Neural-network predictions for real and hypothetical materials (not calculations)

| compound | functional | remark | modulus of elasticity [GPa] |
|---|---|---|---|
| glassy Si36Te20S44 (at.%) | ML-r2SCAN+rVV10 | a learned potential made the glass | 14.5 |
| amorphous Zr29Si57H14 at 2.415 g/cm³ | ML-r2SCAN+rVV10 | a learned potential made the glass | 126 |
| glassy (Al2O3)0.399(TiO2)0.601 | ML-r2SCAN+rVV10 | a learned potential made the glass | 145 |
| glassy (SiO2)0.726(B2O3)0.197(Ta2O5)0.045(Al2O3)0.032 | ML-r2SCAN+rVV10 | a learned potential made the glass | 50.9 |
| glassy Zr0.57Hf0.29Si0.08Al0.06O1.111N0.572 | ML-r2SCAN+rVV10 | a learned potential made the glass | 150 |
| amorphous Hf84Si16 oxynitride with 14% N | ML-r2SCAN+rVV10 | a learned potential made the glass | 144 |
| glassy (HfO2)0.953(Ta2O5)0.047 | ML-r2SCAN+rVV10 | a learned potential made the glass | 148 |
| amorphous Ge38Se30Te32 | ML-r2SCAN+rVV10 | a learned potential made the glass | 21.8 |
| glassy In35Ag12Se53 (at.%) | ML-r2SCAN+rVV10 | a learned potential made the glass | 38.0 |
| glassy Al0.4Ti0.39Hf0.21O0.72N0.72 | ML-r2SCAN+rVV10 | a learned potential made the glass | 166 |
| amorphous Al56Ti33C11 oxide | ML-r2SCAN+rVV10 | a learned potential made the glass | 134 |
| melt-quenched amorphous Co80Ni10Y10 | ML-r2SCAN | a learned potential made the glass; the modulus is about 15% above a fully relaxed glass's | 125 |
| glassy (B2O3)0.379(SiO2)0.428(GeO2)0.193 | ML-r2SCAN+rVV10 | a learned potential made the glass | 35.5 |
| glassy (In2O3)0.286(ZnO)0.314(Ga2O3)0.143(HfO2)0.257 | ML-r2SCAN+rVV10 | a learned potential made the glass | 111 |
| melt-quenched amorphous Ta85Al15 (at.%) | ML-r2SCAN | a learned potential made the glass; the modulus is about 15% above a fully relaxed glass's | 150 |
| glassy Si0.85Hf0.15O1.063N0.624 | ML-r2SCAN+rVV10 | a learned potential made the glass | 130 |
| amorphous B84Zr16 | ML-r2SCAN | a learned potential made the glass; the modulus is about 15% above a fully relaxed glass's | 240 |
| glassy Zr52Se48 (at.%) | ML-r2SCAN+rVV10 | a learned potential made the glass | 80 |
| amorphous Si$_{0.63}$Sr$_{0.37}$O$_{0.32}$N$_{0.87}$ | ML-r2SCAN+rVV10 | a learned potential made the glass | 112 |
| amorphous C48N29Si15H8 at 3.127 g/cm³ | ML-r2SCAN+rVV10 | a learned potential made the glass | 401 |
| melt-quenched amorphous Fe52Ni23P25 (at.%) | ML-r2SCAN | a learned potential made the glass; the modulus is about 15% above a fully relaxed glass's | 141 |
| amorphous Nb45Hf43Sc12 oxide | ML-r2SCAN+rVV10 | a learned potential made the glass | 108 |
| amorphous Na44Al25Co20Ti11 oxide | ML-r2SCAN+rVV10 | a learned potential made the glass | 64 |
| amorphous Si73B27 oxynitride with 11% N | ML-r2SCAN+rVV10 | a learned potential made the glass | 64 |